compound	symmetry	case	method	remark	result
Pd5PbBi	I4/mmm	(101) surface	ML-DFT-r2SCAN	-	work function φ 4.36 eV
Ba2SrTeO6	R-3	Li on Sr's site	ML-r²SCAN with HSE06 band edges	further charges may be stable	transition level ε(−1/0) measured from the VBM 1.08 eV
TlBO2	Cc, #9	Mg dopant on a B site (Mg_{B})	an ML model of the study of a defect (r²SCAN, against HSE06's band edges)	further charges may be stable	mid-gap defect formation energy in the most favourable chemical-potential limit 0.99 eV
Fe3O4(OH)·2H2O	Cc	-	ML-r²SCAN+U	without LO-TO splitting	maximum zone-center phonon frequency (no LO-TO splitting) 3430 cm⁻¹
a-Se-Ta-Ge-Sb (23 at.% Ta, 16 at.% Ge and 9 at.% Sb, balance Se)	-	-	ML-r²SCAN+rVV10	a learned potential made the glass	Young's modulus 38.9 GPa
IrAs2	C2/m, #12	(2 0 1) slab	ML-DFT-r2SCAN	-	IP 5.20 eV
Eu3Pt7B2	R-3m	-	ML-DFT-r2SCAN	-	plasma frequency 2.62 eV
BaCa2Ge4	Immm	-	ML-DFT-r2SCAN	-	shear modulus 31.2 GPa